Predictions of a model fitted to DFT for real and hypothetical materials:

Within ML-DD-RSH-CAM, a missing I atom in GeI3 (space group Pnma, No. 62) (remark: further charges may be stable) is found to have a (+1/0) level relative to the valence band maximum of 1.92 eV.
Within ML-DD-r²SCANH with spin-orbit coupling, NaZnP (space group F-43m) is found to have a predicted energy band gap of 1.79 eV.
Within ML-r²SCAN, CaMgTi2O6 (space group R3, No. 146) is found to have an electronic dielectric constant of 4.43.
A dilute Ga solute in manganese (Mn) (space group Pm-3n, No. 223) was studied in ML-r²SCAN, where its heat of solution ΔH_sol from the pure element equals -0.58 eV.